Predictions of a model fitted to DFT for real and hypothetical materials (not calculations)

an ML model of the study of adsorption in HSE06+D4 (starting from r²SCAN's structures) gives the (110) surface of NiRu2Pb in Fm-3m an energy change on hydrogen adsorption using the HSE06 hybrid functional with Grimme's D4 dispersion of -0.84 eV.
ML-r²SCAN, quasi-harmonic to first order gives CaMn2Sb2 in P-3m1 a mean linear thermal expansion coefficient at 300 K from r2SCAN of 12.5 ×10⁻⁶ K⁻¹.
ML-HSE06+SOC predicts that the junction between AlGaAs (6.25% Al) and InGaAs (50% In), coherently strained to (001)-oriented GaAs (remark: this method failed a lab check) has a conduction-band edge of In0.5Ga0.5As above that of Al0.0625Ga0.9375As of -0.39 eV.
ML-DFT-r2SCAN gives Sr3Y8Ge4Rh6 in P4/mmm a predicted E_gap of 0.00 eV.